Estimates, from a fitted model

# ML-estimated enthalpy of formation ΔH_f [eV/atom]; ML-estimated characteristic Debye temperature [kelvins]; ML-estimated atomic volume [Å³]
AgFe | 0.25, 276, 14.88
AgCOP | -0.38, 195, 17.60
Ge2La | -0.71, 245, 23.4
RuTa3 | -0.30, 320, 16.78
Ag3S | -0.05, 178, 18.15
CrZnO4 | -1.7, 435, 12.48
LuTb | -0.09, 170, 30.4
LiNiO | -1.4, 464, 10.23